At the ML-GW (G₀W₀@r2SCAN) level, BaCaHgAsP [Cmc2_1, orthorhombic] shows a predicted band gap of 1.12 eV.
At the ML-r2SCAN meta-GGA level, Ti2AlRu8Pt49 [Cm] shows a bulk modulus of 270 GPa.
At the ML-r2SCAN meta-GGA level, RbAg4Cd8 [I4/mmm, tetragonal] shows a shear modulus of 19.8 GPa.
At the ML-r2SCAN meta-GGA level, the amorphous SiO2/HfO2 interface with 3.6×10¹⁴ beryllium atoms per cm² added as an oxide layer (remark: a learned potential made the glass; this method failed a lab check; the HfO2 is largely crystalline) shows a threshold shift of 0.054 V.
According to ML-r2SCAN+rVV10, P63mc BeO(11-20) on Im-3m Ta(110), fit 3 (remark: this method failed a lab check) has a work of separation of 1.58 J/m².
At the ML-HSE06 hybrid DFT level, Si3O4 [P2, monoclinic] shows a predicted band gap of 2.66 eV.
At the ML-r2SCAN and r2SCAN+rVV10 level, K8AuI3Br4 [R-3m, rhombohedral] shows an electronic permittivity of 2.81.
According to ML-r2SCAN meta-GGA, the amorphous SiO2/HfO2 interface modified by an oxide layer of 75 at.% Ca and 25 at.% P on a cation basis (remark: a learned potential made the glass; this method failed a lab check; the HfO2 is largely crystalline) has a threshold shift of -0.708 V.
At the ML-r2SCAN+rVV10 with HSE06 band edges level, Bi2Te2S (0001) [R-3m]/SrZnO2 (100) [Pnma] shows a valence offset (film less substrate) of 0.01 eV.
According to ML-HSE06 hybrid DFT, CaTi4Se8 [R-3m, rhombohedral] has a predicted band gap of 0.00 eV.
According to ML-r2SCAN meta-GGA, Li3ScI6 [P31m, trigonal] has a mean electron mass of 3.9 m_e.
According to ML-HSE06 hybrid DFT, a substitutional carbon impurity at the phosphorus site (CP) in InSiP3 [Pnma, orthorhombic] (remark: further charges may be stable) has a transition level above valence band (0/-1) of 0.04 eV.
At the ML-HSE06+SOC level, the Al0.625Ga0.375As–InP heterointerface, (001) orientation, at the in-plane lattice constant of GaAs (remark: this method failed a lab check) shows an electron barrier from the first layer into the second of -0.50 eV.
At the ML-r2SCAN+rVV10 with HSE06 band edges level, ZnO (10−10) (wurtzite type) covered by Ir (111) shows an electron barrier of 0.52 eV.
At the ML-r2SCAN meta-GGA level, HfIr3/InP (110) shows an interface energy of 0.57 J/m².
At the ML-DD-r2SCANH with spin-orbit coupling level, MgCd3Te4 [P-43m, cubic] shows a predicted band gap of 2.09 eV.
At the ML-r2SCAN+rVV10 with HSE06 band edges level, Au(111) on LaScO3(010) (orthorhombic perovskite structure) shows an electron barrier of 3.99 eV.
At the ML-r2SCAN and r2SCAN+rVV10 level, WO(As2O7) [C2/m, monoclinic] shows an electronic permittivity of 3.84.
At the ML-r2SCAN+rVV10 level, Mg3Ga3Te8 [P-3m1] shows an energy of formation of -0.62 eV/atom.
At the ML-r2SCAN+rVV10 level, amorphous Hf76Bi24 oxynitride with 15% N (remark: a learned potential made the glass) shows a density of 9.43 g/cm³.
At the ML-r2SCAN meta-GGA level, I in Ag at 400 K shows a free energy of segregation to grain boundaries of -0.70 eV.
At the ML-HSE06 hybrid DFT level, Ba24Hf3GeO32 [Pm-3m, cubic] shows a predicted band gap of 3.19 eV.
At the ML-r2SCAN+rVV10 level, R3m ZrCl2(0001) on 4H SiC(0001)A (remark: this method failed a lab check) shows a work of separation of 0.35 J/m².
At the ML-HSE06+SOC level, the In0.4375Ga0.5625As–Cd0.125Mg0.875S heterointerface, (001) orientation, at the in-plane lattice constant of InP (remark: this method failed a lab check) shows an electron barrier from the first layer into the second of 0.98 eV.